Machine-learning estimates (not simulated directly):

When orthorhombic Zn7Cu5Y (Imm2) is calculated with ML-DFT (r2SCAN), the predicted VBM–CBM gap is 0.0 eV.